Neural-network predictions for possibly hypothetical materials.

Calculations on the VCoSi/AlGaN2 (0001) contact with ML-r2SCAN meta-GGA yield a γ_int of 2.30 J/m². With ML-r2SCAN meta-GGA, we obtain for ZrNi on Si(001), with segregated Er a γ_int of -0.42 J/m². With ML-r2SCAN meta-GGA, we obtain for the Nb3Pb/AlGaSb2 (110) contact a γ_int of 0.59 J/m². With ML-r2SCAN meta-GGA, we obtain for the ScB2/AlSb (001) contact a γ_int of 1.33 J/m². With ML-r2SCAN meta-GGA, we obtain for the YSn3/diamond (100) contact a γ_int of 3.84 J/m². Calculations on the HfSn/BAs (110) contact with ML-r2SCAN meta-GGA yield a γ_int of 0.46 J/m². Calculations on the NbNi3/Si (110) contact, with Te segregated at the interface with ML-r2SCAN meta-GGA yield a γ_int of 0.37 J/m². Calculations on the NiAl/Cd2SeTe (110) contact with ML-r2SCAN meta-GGA yield a γ_int of 1.29 J/m². With ML-r2SCAN meta-GGA, we obtain for the Yb3Si5/GaN (0001) contact a γ_int of 1.01 J/m². With ML-r2SCAN meta-GGA, we obtain for TiH2 on Ga2AsP(110) a γ_int of 0.97 J/m². Calculations on the NiAs2/ZnS (110) contact with ML-r2SCAN meta-GGA yield a γ_int of 1.22 J/m². With ML-r2SCAN meta-GGA, we obtain for the MgB2/c-BN (001) contact a γ_int of 3.41 J/m². With ML-r2SCAN meta-GGA, we obtain for the VGe2/GaN (10-10) contact a γ_int of 1.64 J/m². Calculations on Ru2Si on CdSe(0001) with ML-r2SCAN meta-GGA yield a γ_int of 1.25 J/m². With ML-r2SCAN meta-GGA, we obtain for PdSn on InAlP2(110) a γ_int of 0.82 J/m². Calculations on the Sc3In/GaAs (110) contact with ML-r2SCAN meta-GGA yield a γ_int of -1.51 J/m². With ML-r2SCAN meta-GGA, we obtain for the ReB2/BeTe (110) contact a γ_int of 2.79 J/m². With ML-r2SCAN meta-GGA, we obtain for the TiNi/AlSb (001) contact a γ_int of 0.53 J/m². Calculations on HfMo2 on InGaAs2(110) with ML-r2SCAN meta-GGA yield a γ_int of 0.46 J/m². Calculations on the CoAl/AlAs (110) contact with ML-r2SCAN meta-GGA yield a γ_int of 1.50 J/m². With ML-r2SCAN meta-GGA, we obtain for the VNi2Ga/Ge (100) contact a γ_int of 0.63 J/m². Calculations on the Ni3B/F-terminated diamond (110) contact with ML-r2SCAN meta-GGA yield a γ_int of -2.52 J/m². Calculations on the WSi2/ZnSe (110) contact with ML-r2SCAN meta-GGA yield a γ_int of 2.13 J/m². With ML-r2SCAN meta-GGA, we obtain for the TiH2/Cd2SeTe (001) contact a γ_int of 0.61 J/m². With ML-r2SCAN meta-GGA, we obtain for Cr3Si on SiGe(001) a γ_int of 1.95 J/m². With ML-r2SCAN meta-GGA, we obtain for the Ti5Ge3/BeTe (110) contact a γ_int of 0.87 J/m². With ML-r2SCAN meta-GGA, we obtain for Fe5Si3 on ZnTe(110) a γ_int of 2.09 J/m². Calculations on the WIr3/Ge (110) contact with ML-r2SCAN meta-GGA yield a γ_int of 1.08 J/m². With ML-r2SCAN meta-GGA, we obtain for the Hf4CuSi4/BeTe (110) contact a γ_int of 0.92 J/m². With ML-r2SCAN meta-GGA, we obtain for the BePd/Ge (100) contact a γ_int of 0.81 J/m². With ML-r2SCAN meta-GGA, we obtain for Cu3Se2 on c-BN(001) a γ_int of 4.23 J/m². Calculations on the TiAl3/InGaAs2 (001) contact with ML-r2SCAN meta-GGA yield a γ_int of 0.86 J/m².